Neither calculated nor measured, every value below is a machine-learned model's estimate of what the named method would find. Some random noise has been added.

System: interstitial C held at the S3V cluster in diamond cubic Si (Fd-3m); functional: surrogate DFT-HSE06; sequential binding energy (energy with which the preformed neutral cluster holds one further neutral interstitial): about 1.7 eV.
As for Re at a substitutional site neighboring Mn at a substitutional site in germanium, the pair binding energy (neutral pair from neutral constituents, energy released on pairing) with surrogate DFT-HSE06 comes out at 1.8 eV.
The short answer is that the surrogate DFT-HSE06 pair binding energy for neutral defects (isolated defects minus complex) for a beryllium–tellurium defect pair (Be_B–Te_As) in zinc-blende boron arsenide is about 2.9 eV.
Using surrogate DFT-HSE06, we find that the binding energy (positive if they attract) (between neutral defects) for the Ni_i–Ni_Sn center in cassiterite (tin dioxide) is 2.52 eV.
Going by surrogate DFT-r2SCAN, the interfacial segregation energy (energy at the preferred interface site, taking the semiconductor interior as zero) for an extra Cr atom between lattice sites at the buried interface of yttrium dodecaboride-covered silicon (110) (remark: an idealized interface) should be -2.29 eV.
The value we adopt for the surrogate r2SCAN+rVV10 work of separation (relaxed separated slabs minus the joined interface, per unit area, with the impurity on its preferred side) of the ruthenium aluminide (110)/molybdenum monoboride (112) (α-MoB structure) junction incorporating 11.7 atoms/nm² of S (remark: this method has passed no lab check, and failed one on pairs that react) is about 2.00 J m-2.
Note on interstitial Mn at the interface that germanium (001) forms with rhodium silicide (remark: an idealized interface): segregation energy (best interface site versus semiconductor bulk, negative values favour pile-up) with surrogate DFT-r2SCAN is -2.31 eV.
Next is the Ru_Si–Sn_Si center in zinc-blende SiGe (F-43m, #216, ordered alloy), where surrogate DFT-HSE06 puts the binding energy (positive if they attract) (between neutral defects) at 0.3 eV.
In this work, the complex binding energy for neutral pair from neutral constituents (energy cost of separating the pair) for a defect pair of a Ba atom occupying a Be lattice site and a vanadium atom occupying a Be lattice site in wurtzite beryllium oxide at the surrogate DFT-HSE06 level is 1.1 eV.
At the surrogate DFT-HSE06 level, the binding energy of the complex (neutral defects, energy released on pairing) for Al on Si's site next to Hf on Ge's site in zinc-blende SiGe (F-43m, an ordered alloy) is 0.0 eV.
With surrogate DFT-HSE06, the complex binding energy (neutral defects, positive = bound) for Ca replacing Ge adjacent to Sn replacing Ge in zinc-blende SiGe (alloy with ordered site occupancy) is about 0.1 eV.
In the surrogate DFT-HSE06 description of a substitutional Ga atom adjacent to a substitutional Br atom in diamond-cubic germanium, the binding energy (positive if they attract) (between neutral defects) is about 1.5 eV.
In this work, the binding energy (positive if they attract) (between neutral defects) for substitutional indium neighboring a zinc interstitial (In(Si)–Zn(i)) in diamond cubic Si (Fd-3m, no. 227) at the surrogate DFT-HSE06 level is about 1.59 eV.
